A fitted model's guesses for possibly hypothetical materials (not first-principles results):

| Compound | Space group | Method | RMS Fermi velocity [×10⁵ m/s] |
|---|---|---|---|
| Ni16Ag6As7 | Fm-3m | ML-r2SCAN meta-GGA | 2.75 |